Machine-learning estimates for real and hypothetical materials (not first-principles results)

- Mg2Zn2Te3S (C2): ML-r2SCAN+rVV10 formation energy -0.89 eV/atom
- intermetallic Ti3Fe8Cd (I4_132): ML-r²SCAN formation energy -0.06 eV/atom
- CsNaHfS3 (cesium sodium hafnium sulfide) (Cmcm): ML-r2SCAN+rVV10 formation energy -1.73 eV/atom
- Ba2Si2Bi2O9 (R32): ML-r²SCAN formation energy -2.56 eV/atom
- intermetallic ZnRhAu6 (Cmmm): ML-GGA-PBEsol formation energy -0.03 eV/atom
- intermetallic Ga2Co4NiW5 (I4/mmm): ML-r²SCAN formation energy 0.03 eV/atom
- intermetallic CaLaNi10 (Pmmm): ML-r²SCAN formation energy -0.14 eV/atom
- Ca3Tl4Mo3S9O9 (P-1): ML-r²SCAN formation energy -1.59 eV/atom
- HfRe2MoO8 (hafnium rhenium molybdenum oxide) (Cmmm): ML-r²SCAN formation energy -2.20 eV/atom
- MnCo3O4 (manganese cobalt oxide) (C2/m): ML-r²SCAN formation energy -1.35 eV/atom
- Ti3SnC4 (titanium tin carbide) (Pm-3m): ML-r²SCAN formation energy -0.40 eV/atom
- InOF (F-43m): ML-r²SCAN formation energy -2.24 eV/atom
- PbPdSe (lead palladium selenide) (P2_13): ML-HSE formation energy -0.44 eV/atom
- intermetallic Sc3Ti9In12Rh8 (R3m): ML-r²SCAN formation energy -0.61 eV/atom
- intermetallic Ba2Sr5Pd12Pt3 (C2/c): ML-r²SCAN formation energy -0.64 eV/atom
- Ac4RuN (actinium ruthenium nitride) (C2/m): ML-r2SCAN+rVV10 formation energy -0.54 eV/atom